ML estimates:

Crystal & Space group & Case & Theory & Site-exchange energy for two neighboring atoms [eV] \\
\hline
NbP & Fm-3m & P and Nb on each other's sites, charge: 0 & ML-r2SCAN & 5.1 \\
Ho2O2S (holmium oxysulfide) & P-3m1 & O_S–S_O double antisite, charge: 0 & ML-r2SCAN & 3.9 \\
Ni4PdN & C2/c & Ni and Pd on each other's sites, charge: 0 & ML-r2SCAN & 0.3 \\
Zr6Y7Zn16 & Fm-3m & Zn and Y on each other's sites, charge: 0 & ML-r2SCAN & 1.7 \\
magnesium niobium oxide (Mg3Nb2O8) & Cmce & Mg_Nb–Nb_Mg double antisite, charge: 0 & ML-r2SCAN & 3.8 \\
intermetallic Tm6Mn23 & Fm-3m & Tm_Mn–Mn_Tm double antisite, charge: 0 & ML-r2SCAN & 1.5 \\
intermetallic YLa3 & P63/mmc & La_Y–Y_La double antisite, charge: 0 & ML-r2SCAN & 0.1 \\
tantalum nickel oxide (Ta2NiO5) & Cmcm & Ni_Ta–Ta_Ni double antisite, charge: 0 & ML-r2SCAN+rVV10 & 2.3 \\
tin zirconium sulfide (SnZr3S8) & I-42m & Sn_Zr–Zr_Sn double antisite, charge: 0 & ML-r2SCAN & 0.4 \\
TiLaAsO2 & Cmcm & As_La–La_As double antisite, charge: 0 & ML-r2SCAN+U & 6.7 \\
magnesium hafnium arsenide (MgHf3As4) & Cmmm & Mg_Hf–Hf_Mg double antisite, charge: 0 & ML-r2SCAN & 0.0 \\
BPTeSe3 & P-1 & Te_P–P_Te double antisite, charge: 0 & ML-r2SCAN+rVV10 & 2.1 \\
Sr2GeO4 & Pnma & Sr and Ge on each other's sites, charge: 0 & ML-r2SCAN & 5.1 \\
Cu2Nd2O5 & Pna21 & Cu–Nd exchange defect, charge: 0 & ML-r2SCAN & 2.5 \\
intermetallic Pd3V7 & Cmcm & paired V-on-Pd and Pd-on-V antisites, charge: 0 & ML-r2SCAN & 0.4 \\
intermetallic Pd6Pt2Sn & C2/m & Sn_Pt–Pt_Sn double antisite, charge: 0 & ML-r2SCAN & 0.3 \\